Formula & Functional & Remark & Mass per unit volume [g/cm³] \\
\hline
amorphous Ge28Te40S32 & ML-r²SCAN+rVV10 & a learned potential made the glass & 4.32 \\
amorphous Al85Nb15 oxide & ML-r²SCAN+rVV10 & a learned potential made the glass & 3.58 \\